These calculated values have been blurred a little, so none is exact.

As for H_i-V_O in cuprite Cu2O, the binding energy (positive if they attract) (between neutral defects) with approximate hybrid DFT (HSE06) comes out at about 0.09 eV.
Result for V_O-Mg_Hf in monoclinic HfO4Zr (Pc, alloy in an ordered configuration) (remark: the host may rearrange around Mg_Hf(0)), approximate hybrid DFT (HSE06) level, binding energy (positive if they attract) (between neutral defects): about 6.6 eV.
According to approximate hybrid DFT (HSE06), the binding energy (positive if they attract) (between neutral defects) for Be on Al's site next to Zn on Al's site in wurtzite AlN (P63mc) equals -0.16 eV.
Entry for F_O-Ag_Zn in OZn: approximate hybrid DFT (HSE06) binding energy (positive if they attract) (between neutral defects) = about 2.80 eV.
Approximate hybrid DFT (HSE06) puts the binding energy (positive if they attract) (between neutral defects) for Zn_Ga-O_As in AsGa at 1.51 eV.
The binding energy (positive if they attract) (between neutral defects) obtained with approximate hybrid DFT (HSE06) for O_i-Bi_Ge in Ge is about -0.2 eV.
The approximate hybrid DFT (HSE06) binding energy (positive if they attract) (between neutral defects) for P_Ge-B_Si in zinc blende GeSi (alloy in an ordered configuration) (remark: B_Si–P_Ge(0) can rearrange into a lower defect; B_Si(-1) can rearrange into a lower defect) is 2.0 eV.
Q: What is the approximate hybrid DFT (HSE06) binding energy (positive if they attract) (between neutral defects) for N on O's site next to Y on Zr's site in monoclinic ZrO2 (P21/c)? A: about 2.10 eV.
Entry for N on Si's site next to interstitial Ni in diamond cubic Si (Fd-3m) (remark: the host may rearrange around N_Si–Ni_i(0)): approximate hybrid DFT (HSE06) binding energy (positive if they attract) (between neutral defects) = about 0.29 eV.
The approximate hybrid DFT (HSE06) data give the binding energy (positive if they attract) (between neutral defects) for V_N-Hf_Al in AlN as 2.3 eV.
For reference, the approximate hybrid DFT (HSE06) binding energy (positive if they attract) (between neutral defects) for Be on Ga's site next to interstitial Li in β-Ga2O3 (C2/m) is 4.15 eV.
Modelling Hf_Ga-Al_Ga in β-Ga2O3 with approximate hybrid DFT (HSE06), one finds that the binding energy (positive if they attract) (between neutral defects) is about 0.38 eV.
Approximate hybrid DFT (HSE06) predicts the binding energy (positive if they attract) (between neutral defects) for N_O-N_O in beta-Ga2O3 to be 1.44 eV.
The table lists the approximate hybrid DFT (HSE06) binding energy (positive if they attract) (between neutral defects) for Al_Zr-Al_Zr in baddeleyite (O2Zr) as about 1.8 eV.
The binding energy (positive if they attract) (between neutral defects) obtained with approximate hybrid DFT (HSE06) for F on O's site next to a vacancy of Be in wurtzite BeO (P63mc) is 8.33 eV.
The binding energy (positive if they attract) (between neutral defects) that approximate hybrid DFT (HSE06) assigns to P_N-Cd_Ga in GaN (remark: Cd_Ga–P_N can rearrange into a lower defect) is 0.3 eV.
